A fitted model's guesses for materials that may not exist (not simulated directly).

## Mg₂Ni [I4/mcm]
ML-r2SCAN+rVV10 results
elastic shear modulus: 33.9 GPa